* β-Al0.25In0.25Ga1.5O3/β-In0.5Ga1.5O3 heterostructure, coherently strained to (001)-oriented β-Al0.5Ga1.5O3: an ML model of a dielectric-dependent hybrid with spin–orbit coupling (remark: this method failed a lab check) barrier height for electrons going from the first layer to the second layer -0.38 eV
* KTa0.25Nb0.75O3/LaGa0.25Sc0.75O3 heterostructure, coherently strained to (001)-oriented SrHfO3: an ML model of a dielectric-dependent hybrid with spin–orbit coupling (remark: this method failed a lab check) barrier height for electrons going from the first layer to the second layer 3.20 eV
* β-Al1.25Ga0.75O3/β-Al1.5In0.25Ga0.25O3 heterostructure, coherently strained to (001)-oriented β-Al0.75Ga1.25O3: an ML model of a dielectric-dependent hybrid with spin–orbit coupling (remark: this method failed a lab check) barrier height for electrons going from the first layer to the second layer -0.29 eV
* LaInO3/Sr0.5Pb0.5HfO3 heterostructure, coherently strained to (001)-oriented BaSn0.5Ge0.5O3: an ML model of a dielectric-dependent hybrid with spin–orbit coupling (remark: this method failed a lab check) barrier height for electrons going from the first layer to the second layer -0.22 eV
* PbSnO3/Sr0.5Pb0.5SnO3 heterostructure, coherently strained to (001)-oriented SrTiO3: an ML model of a dielectric-dependent hybrid with spin–orbit coupling (remark: this method failed a lab check) barrier height for electrons going from the first layer to the second layer 0.23 eV
* β-Al0.5In0.5GaO3/β-Al0.25Ga1.75O3 heterostructure, coherently strained to (010)-oriented β-AlIn0.5Ga0.5O3: an ML model of a dielectric-dependent hybrid with spin–orbit coupling (remark: this method failed a lab check) barrier height for electrons going from the first layer to the second layer 0.28 eV
* Ba0.5Sr0.5TiO3/KNbO3 heterostructure, coherently strained to (001)-oriented K0.5Na0.5Ta0.5Nb0.5O3: an ML model of a dielectric-dependent hybrid with spin–orbit coupling (remark: this method failed a lab check) barrier height for electrons going from the first layer to the second layer -0.56 eV
* KTa0.5Sb0.5O3/Ba0.5Ca0.5HfO3 heterostructure, coherently strained to (001)-oriented PbTiO3: an ML model of a dielectric-dependent hybrid with spin–orbit coupling (remark: this method failed a lab check) barrier height for electrons going from the first layer to the second layer 0.94 eV
* KTa0.5Nb0.5O3/PbSnO3 heterostructure, coherently strained to (001)-oriented SrTiO3: an ML model of a dielectric-dependent hybrid with spin–orbit coupling (remark: this method failed a lab check) barrier height for electrons going from the first layer to the second layer 0.47 eV
* KNbO3/AgTaO3 heterostructure, coherently strained to (001)-oriented AgNbO3: an ML model of a dielectric-dependent hybrid with spin–orbit coupling (remark: this method failed a lab check) barrier height for electrons going from the first layer to the second layer 0.88 eV
* AgNbO3/CaZrO3 heterostructure, coherently strained to (001)-oriented SrGeO3: an ML model of a dielectric-dependent hybrid with spin–orbit coupling (remark: this method failed a lab check) barrier height for electrons going from the first layer to the second layer 2.73 eV
* NaTaTe3/K0.5Na0.5Ta0.75Nb0.25O3 heterostructure, coherently strained to (001)-oriented PrYO3: an ML model of a dielectric-dependent hybrid with spin–orbit coupling (remark: this method failed a lab check) barrier height for electrons going from the first layer to the second layer -0.03 eV
* LaAl0.25Lu0.75O3/LaGa0.5Sc0.5O3 on K0.5Ag0.5TaO3(001): an ML model of a dielectric-dependent hybrid with spin–orbit coupling (remark: this method failed a lab check) barrier height for electrons going from the first layer to the second layer -0.31 eV
* β-In0.25Ga1.75O3/β-Al0.75Ga1.25O3 on β-Al1.25Ga0.75O3(010): an ML model of a dielectric-dependent hybrid with spin–orbit coupling (remark: this method failed a lab check) barrier height for electrons going from the first layer to the second layer 1.15 eV
* PbHfO3/KTa0.25Sb0.75O3 heterostructure, coherently strained to (001)-oriented BaSnO3: an ML model of a dielectric-dependent hybrid with spin–orbit coupling (remark: this method failed a lab check) barrier height for electrons going from the first layer to the second layer -2.08 eV
* Ba0.5Sr0.5ZrO3/La0.5Y0.5LuO3 heterostructure, coherently strained to (001)-oriented LaScO3: an ML model of a dielectric-dependent hybrid with spin–orbit coupling (remark: this method failed a lab check) barrier height for electrons going from the first layer to the second layer 1.91 eV
* BaHf0.5Ti0.5O3/KNb0.25Sb0.75O3 heterostructure, coherently strained to (001)-oriented SrTiO3: an ML model of a dielectric-dependent hybrid with spin–orbit coupling (remark: this method failed a lab check) barrier height for electrons going from the first layer to the second layer -1.44 eV
* Ba0.5Pb0.5Hf0.25Ti0.75O3/LaGa0.25Sc0.75O3 heterostructure, coherently strained to (001)-oriented SrTiO3: an ML model of a dielectric-dependent hybrid with spin–orbit coupling (remark: this method failed a lab check) barrier height for electrons going from the first layer to the second layer 3.07 eV
* BiAlO3/Sr0.5Pb0.5SnO3 heterostructure, coherently strained to (001)-oriented SrTiO3: an ML model of a dielectric-dependent hybrid with spin–orbit coupling (remark: this method failed a lab check) barrier height for electrons going from the first layer to the second layer 0.69 eV
* CaSnO3/CaHf0.25Sn0.75O3 heterostructure, coherently strained to (001)-oriented SrTiO3: an ML model of a dielectric-dependent hybrid with spin–orbit coupling (remark: this method failed a lab check) barrier height for electrons going from the first layer to the second layer 0.77 eV
* LaAlO3/LaGaO3 heterostructure, coherently strained to (001)-oriented KNbO3: an ML model of a dielectric-dependent hybrid with spin–orbit coupling (remark: this method failed a lab check) barrier height for electrons going from the first layer to the second layer 0.18 eV
* SrHf0.25Ge0.75O3/LaGa0.25Sc0.75O3 heterostructure, coherently strained to (001)-oriented LaScO3: an ML model of a dielectric-dependent hybrid with spin–orbit coupling (remark: this method failed a lab check) barrier height for electrons going from the first layer to the second layer 2.28 eV
* PbTiO3/K0.5Na0.5NbO3 heterostructure, coherently strained to (001)-oriented KTa0.25Sb0.75O3: an ML model of a dielectric-dependent hybrid with spin–orbit coupling (remark: this method failed a lab check) barrier height for electrons going from the first layer to the second layer -0.42 eV
* Ba0.5Pb0.5SnO3/AgTaO3 heterostructure, coherently strained to (001)-oriented KNbO3: an ML model of a dielectric-dependent hybrid with spin–orbit coupling (remark: this method failed a lab check) barrier height for electrons going from the first layer to the second layer 0.39 eV
* β-Al0.75In0.5Ga0.75O3/β-Al0.25In0.25Ga1.5O3 heterostructure, coherently strained to (−201)-oriented β-AlIn0.25Ga0.75O3: an ML model of a dielectric-dependent hybrid with spin–orbit coupling (remark: this method failed a lab check) barrier height for electrons going from the first layer to the second layer -0.08 eV
* LaAlO3/BaTiO3 heterostructure, coherently strained to (001)-oriented KNbO3: an ML model of a dielectric-dependent hybrid with spin–orbit coupling (remark: this method failed a lab check) barrier height for electrons going from the first layer to the second layer -1.87 eV
* BaSnO3/Ba0.5Sr0.5Hf0.5Ge0.5O3 heterostructure, coherently strained to (001)-oriented K0.5Ag0.5TaO3: an ML model of a dielectric-dependent hybrid with spin–orbit coupling (remark: this method failed a lab check) barrier height for electrons going from the first layer to the second layer 3.42 eV
* PbHf0.75Ti0.25O3/BiAl0.75Sc0.25O3 heterostructure, coherently strained to (001)-oriented BiAl0.75Sc0.25O3: an ML model of a dielectric-dependent hybrid with spin–orbit coupling (remark: this method failed a lab check) barrier height for electrons going from the first layer to the second layer -0.03 eV
* K0.5Ag0.5TaO3/AgTa0.5Nb0.5O3 heterostructure, coherently strained to (001)-oriented K0.5Ag0.5TaO3: an ML model of a dielectric-dependent hybrid with spin–orbit coupling (remark: this method failed a lab check) barrier height for electrons going from the first layer to the second layer -0.38 eV
* BaTi0.5Ge0.5O3/SrSnO3 heterostructure, coherently strained to (001)-oriented K0.5Ag0.5NbO3: an ML model of a dielectric-dependent hybrid with spin–orbit coupling (remark: this method failed a lab check) barrier height for electrons going from the first layer to the second layer -0.56 eV
* β-Al0.5Ga1.5O3/β-Al0.75In0.25GaO3 heterostructure, coherently strained to (−201)-oriented β-Al0.25Ga1.75O3: an ML model of a dielectric-dependent hybrid with spin–orbit coupling (remark: this method failed a lab check) barrier height for electrons going from the first layer to the second layer 0.17 eV
* KTa0.75Nb0.25O3/CaZr0.75Ti0.25O3 on SrTiO3(001): an ML model of a dielectric-dependent hybrid with spin–orbit coupling (remark: this method failed a lab check) barrier height for electrons going from the first layer to the second layer 1.39 eV